Output of a DFT surrogate for materials that may not exist (not first-principles results):

ML-r2SCAN meta-GGA run on CrTa7O19 in P-6c2, (10-10) slab finished: surface formation energy = 1.18 J m-2
ML-r2SCAN meta-GGA run on Nb4FeAs in I422, (211) slab finished: surface formation energy = 2.26 J m-2
ML-r2SCAN+D4 run on YBiCl6 in R3, (0001) slab finished: surface formation energy = 0.08 J m-2
ML-r2SCAN meta-GGA run on Ca2Ir3Ga5 in Ibam, (110) slab finished: surface formation energy = 1.20 J m-2
ML-r2SCAN meta-GGA run on K2TlLaF8 in P2/m, (111) slab finished: surface formation energy = 0.33 J m-2
ML-r2SCAN meta-GGA run on Ba3Zr3Al2 in Cmcm, (001) slab finished: surface formation energy = 0.36 J m-2
ML-r2SCAN meta-GGA run on ScZn8Ge7Sb16 in I-4, (100) slab finished: surface formation energy = 0.56 J m-2
ML-r2SCAN meta-GGA run on TiAlGaTc in P-6, (30-32) slab finished: surface formation energy = 1.85 J m-2